Surrogate-model predictions

film of WC-type molybdenum phosphide (10$\bar{1}$0) on chalcopyrite magnesium germanium phosphide (110) by ML-r2SCAN+rVV10 (remark: this method failed a lab check: work of separation) -> work of separation 1.34 J/m²
film of cubic TmMg(100) on NaCl-type lutetium nitride (100) by ML-r2SCAN+rVV10 (remark: this method failed a lab check: work of separation) -> work of separation 1.86 J/m²